{"formula": "Pmmn Cu3Sn(100) on P-6m2 WN(10-10)", "xc": "ML-r2SCAN+rVV10", "remark": "this method failed a lab check", "work of interfacial separation [J m⁻²]": 1.25}
{"formula": "monoclinic MoO2 (10-1) grown on BaSnO3 (110)", "xc": "ML-r2SCAN+rVV10", "remark": "this method failed a lab check", "work of interfacial separation [J m⁻²]": 2.14}